Surrogate-model predictions

According to estimated HSE06, cadmium migration by the interstitial mechanism in Si in Fd-3m (diamond-cubic, charge 0) has a migration barrier of 0.93 eV.
According to estimated HSE06, C on the Zr site next to an extra, interstitial Cu atom in monoclinic ZrO2 in P21/c (remark: shallow levels aren't counted) has a -1/-3 ionization level above the VBM of 4.42 eV.
According to estimated HSE06, the nearest-neighbour pair of one K atom in place of a host Mg atom and substitutional Se on the O site in B1 MgO has a binding energy (positive if they attract) (K_Mg(-1) + Se_O(0) → K_Mg–Se_O(-1)) of 0.17 eV.
At the ML-HSE06 level, the O_Hf-Li_i pair in polar orthorhombic HfO2 in Pca21 shows a binding energy with the Fermi level at mid-gap of 1.2 eV.
According to surrogate HSE06, the B_Al-Cl_N pair in 2H-AlN has a binding energy (positive if they attract) (B_Al(0) + Cl_N(+1) → B_Al–Cl_N(+1)) of 1.41 eV.
According to ML-estimated HSE06, Sc in place of one Zn atom beside C replacing an O atom in wurtzite ZnO in P63mc has a binding energy (positive if they attract) (C_O(+1) + Sc_Zn(+1) → C_O–Sc_Zn(+2)) of -0.25 eV.
According to ML-estimated r2SCAN, mobile interstitial N [+5] in SnO2 (rutile) has a migration barrier of 1.08 eV.
According to ML-predicted HSE06, the Ga_Be-Cr_i pair in wurtzite BeO (remark: shallow levels aren't counted) has a -2/-3 level, VBM-referenced of 8.95 eV.
At the estimated HSE06 level, the Si-on-Hf substitution and one C atom in place of a host Zr atom on neighbouring sites in HfZrO4 in Pc (an ordered alloy) shows a binding energy of the +2 complex of 1.11 eV.
According to ML-predicted HSE06, the C_N-Y_Si complex in orthorhombic Si2N2O (remark: shallow levels aren't counted) has a 0/-1 level relative to the VBM of 1.97 eV.
According to ML-predicted HSE06, Cd on Ca's site next to interstitial N in CaF2 in Fm-3m (remark: shallow levels aren't counted) has a transition level above valence band (+2/+1) of 2.38 eV.
According to ML-predicted r2SCAN, migration of interstitial chromium in C in Fd-3m (diamond-cubic, charge +1) has an energy barrier for diffusion (excluding formation) of 2.05 eV.